Machine-learning estimates, not calculations

Q: What does surrogate HSE06 give for the Y_Hf-N_i complex in monoclinic HfO2 (space group P21/c)?
A: The pair binding energy (Y_Hf(-1) + N_i(+3) → Y_Hf–N_i(+2)) is 1.08 eV.